Predictions of a model fitted to DFT for possibly hypothetical materials (not first-principles results)

[ML-r2SCAN] In(TaO3)3 (Cc): Debye temperature ΘD based on the mean phonon frequency ⟨ω⟩ = 699 K
[ML-r2SCAN+rVV10] ordered Cd0.5Zn0.5P2 (P41): Debye temperature ΘD based on the mean phonon frequency ⟨ω⟩ = 479 K
[ML-r2SCAN+rVV10] MgAl2Te4 (I-42m): Debye temperature ΘD based on the mean phonon frequency ⟨ω⟩ = 324 K
[ML-r2SCAN] ordered Mg2Sn0.5Ge0.5 (R-3m): Debye temperature ΘD based on the mean phonon frequency ⟨ω⟩ = 343 K
[ML-r2SCAN+U] GeSb2O4 (P42/mbc): Debye temperature ΘD based on the mean phonon frequency ⟨ω⟩ = 577 K
[ML-r2SCAN] Ca3ScAs3 (Pnma): Debye temperature ΘD based on the mean phonon frequency ⟨ω⟩ = 310 K
[ML-r2SCAN] LuTiO3F (C2/m): Debye temperature ΘD based on the mean phonon frequency ⟨ω⟩ = 667 K
[ML-r2SCAN] SrGeB2S6 (P1): Debye temperature ΘD based on the mean phonon frequency ⟨ω⟩ = 601 K
[ML-r2SCAN] SrK2P4O12 (Fddd): Debye temperature ΘD based on the mean phonon frequency ⟨ω⟩ = 923 K
[ML-r2SCAN] Cs2CuAsO4 (Pnma): Debye temperature ΘD based on the mean phonon frequency ⟨ω⟩ = 543 K
[ML-r2SCAN+rVV10] C5H9CuNO5 (P-1): Debye temperature ΘD based on the mean phonon frequency ⟨ω⟩ = 2117 K
[ML-r2SCAN+rVV10] Ra3Ag2Te4 (C2/m): Debye temperature ΘD based on the mean phonon frequency ⟨ω⟩ = 145 K